Calculated results with some random noise added

- tetragonal tin(II) oxide [P4/nmm], interstitial Si diffusion, charge state +2: approximate HSE (remark: r2SCAN's barrier changed by +0.76 eV from the smaller supercell to the larger, so it may not be converged in the cell's size; The r2SCAN search in 216 sites also met a path whose top is at only about 1.3 eV) E_m in the (0 0 1) plane 1.21 eV
- β-Ga2O3 [C2/m], Be on Ga's site next to Sn on Ga's site: approximate HSE E_b (positive = bound) for Fermi level at the conduction band minimum 0.54 eV